Crystal, Symmetry, Case, Theory, Remark, Result
monoclinic CaMnSiS4, "P21/c, No. 14", -, ML-HSE06, -, predicted band gap 3.50 eV
erbium monosilicide–3C-SiC(001) interface, -, -, ML-r²SCAN, -, interface energy 2.06 J/m²
orthorhombic KMgPO4·H2O, "Pmn21, No. 31", H_i center, ML-DD-RSH-CAM, further charges may be stable, transition level above valence band (+1/0) 6.69 eV
amorphous Zr0.48Bi0.45Ta0.07Ox, -, -, ML-r²SCAN with HSE06's shift, a learned potential made the glass; this method failed a lab check, predicted Tauc gap 3.70 eV
(10-1) monoclinic Ti2Pd8Sb surface, "C2/m, No. 12", -, ML-RPBE, -, adsorption energy of H by RPBE -0.27 eV
(010) monoclinic ordered GeSe0.2S0.8 surface, "Cm, No. 8", -, ML-r²SCAN, -, ionization energy 5.07 eV
amorphous In0.47Zn0.31Al0.14Sn0.08Ox, -, -, ML-r²SCAN+rVV10, a learned potential made the glass, Young's modulus 109 GPa
monolayer ZrS3 on Ti2CCl2, -, -, ML-r²SCAN+rVV10 with HSE06 band edges, this method failed a lab check, electron barrier 0.23 eV
cubic GaTi4Se4S4, "F-43m, No. 216", "Se_S + S_Se antisite pair, charge: 0", ML-r²SCAN, -, energy to exchange two nearby atoms 0.14 eV
antiperovskite Ni3ZnC, -, -, ML-r²SCAN+rVV10, -, plasma frequency 3.76 eV
(20-23) hexagonal Ni4C2N2O surface, "P-6m2, No. 187", -, ML-r²SCAN, -, surface energy 0.97 J/m²
amorphous Zr0.44Al0.44La0.09Ti0.03Ox, -, -, ML-r²SCAN with HSE06's shift, a learned potential made the glass; this method failed a lab check, predicted Tauc gap 4.93 eV
Zn4PS2Cl, I-42m, -, ML-r²SCAN, -, shear modulus 27.9 GPa
monoclinic CaMg2Ru2W2O14, "P21/c, No. 14", -, ML-r²SCAN+U, -, predicted band gap 1.13 eV
(001) monoclinic MnV2Te4 surface, "C2/m, No. 12", -, ML-r²SCAN, -, surface energy 0.33 J/m²
monoclinic Ba10Al2MoSe16, "C2/m, No. 12", -, ML-r²SCAN+rVV10, -, hole mass 3.15 m_e